Machine-learning estimates, not calculations

monoclinic HfO2, K_Hf-W_Hf complex
functional: surrogate HSE06
remark: shallow levels aren't counted
distance of the +1/0 level below the conduction band: 4.47 eV

hafnon (HfSiO4), nearest-neighbor pair of a Na_i interstitial and substitutional F on the O sublattice
functional: ML-estimated HSE06
energy lowering upon pairing, F_O(-1) + Na_i(-1) → F_O–Na_i(-2): 0.57 eV

bixbyite In2O3 (space group Ia-3), empty O lattice site immediately neighbouring the K_i defect
functional: ML-HSE06
pair binding energy at total charge +3: -0.59 eV

4H-SiC, O_C-Cl_i pair
functional: ML-predicted HSE06
equilibrium binding energy at the valence band's top: -0.64 eV

GaSb (space group F-43m), Ti in interstitial configuration in the 0 charge state, zinc-blende
functional: ML-predicted HSE06
activation energy for migration: 1.18 eV

diamond, Br on the C site paired with a Mg_C substitution
functional: ML-estimated HSE06
binding energy for E_F pinned at the conduction band's bottom: 1.97 eV

wurtzite BeO (space group P63mc), Si substituting for Be and Mg occupying one Be site side by side
functional: ML-predicted HSE06
remark: shallow levels aren't counted
ε(+2/0) − E_V: 6.13 eV

hexagonal La2O3, vacancy of La next to interstitial Mn
functional: surrogate HSE06
remark: shallow levels aren't counted
energy of the +1/0 transition above the valence band top: 2.13 eV